Machine-learning estimates, not calculations

At the surrogate r²SCAN+rVV10 level, Pnnm OsSb2(110) on Pnma YScO3(100) shows a work of separation of 0.7 J/m².
According to surrogate r²SCAN+rVV10, Lu (10$\bar{1}$0) grown on Dy (10$\bar{1}$1) has a work of separation of 2.3 J/m².
At the surrogate r²SCAN+rVV10 level, Mg (0001) grown on SiO$_{2}$ (001) (P4$_{1}$2$_{1}$2) (remark: this method failed a lab check: work of separation) shows a work of separation of 2 J/m².
According to surrogate r²SCAN+rVV10, P21/m ZrS3(001) on R3m InSe(0001) has a work of separation of 0.3 J/m².
According to surrogate r²SCAN+rVV10, KSmS$_{2}$ (10$\bar{1}$4) grown on KI (110) has a work of separation of 0.3 J/m².
According to surrogate r²SCAN+rVV10, Pb (111) on top of HfGeO$_{4}$ (001) (remark: this method failed a lab check: a work of adhesion's change between two substrates) has a work of separation of 0.5 J/m².
According to surrogate r²SCAN+rVV10, V$_{2}$GaC (0001) grown on Pd (111) has a work of separation of 5.6 J/m².
At the surrogate r²SCAN+rVV10 level, Im-3m Mo(100) on Fm-3m KBr(110) (remark: this method failed a lab check: work of separation) shows a work of separation of 0.6 J/m².
At the surrogate r²SCAN+rVV10 level, P63/mmc Ti3AlC2(0001) on I-42d CuAlSe2(110) (remark: this method failed a lab check: work of separation) shows a work of separation of 2.7 J/m².
At the surrogate r²SCAN+rVV10 level, V$_{2}$GaC (0001) grown on BaCu$_{4}$S$_{3}$ (010) (remark: this method failed a lab check: work of separation) shows a work of separation of 2.5 J/m².
According to surrogate r²SCAN+rVV10, Cmcm SrSn(001) on P21/c Pt5Se4(001) has a work of separation of 1.4 J/m².
At the surrogate r²SCAN+rVV10 level, Fm-3m Co2MnGa(110) on Fm-3m ThO2(111) (remark: this method failed a lab check: work of separation) shows a work of separation of 1.2 J/m².
According to surrogate r²SCAN+rVV10, ZrRh$_{3}$ (100) grown on InAs (100) (remark: this method failed a lab check: work of separation) has a work of separation of 3.4 J/m².
At the surrogate r²SCAN+rVV10 level, InOF (011) grown on ThSiO$_{4}$ (110) shows a work of separation of 1.5 J/m².
At the surrogate r²SCAN+rVV10 level, K (100) grown on VRh$_{3}$ (100) shows a work of separation of 1.3 J/m².
At the surrogate r²SCAN+rVV10 level, Tl (10$\bar{1}$0) grown on Mo$_{3}$B$_{2}$ (100) shows a work of separation of 2 J/m².